Surrogate-model predictions

[ML-predicted HSE06] alpha-Al2O3 (R-3c), C on O's site next to interstitial Na (remark: shallow levels aren't counted): location of ε(+7/+5) above the valence band edge = 0.66 eV
[ML-predicted HSE06] polar orthorhombic HfO2, Sr on Hf's site next to W on Hf's site (remark: shallow levels aren't counted): (-6/-8) level measured from the valence band maximum = 5.96 eV
[ML-estimated HSE06] monoclinic ZrO2 (P21/c), La-on-Zr substitution directly beside C occupying one Zr site (remark: shallow levels aren't counted): transition level above valence band (-3/-5) = 4.95 eV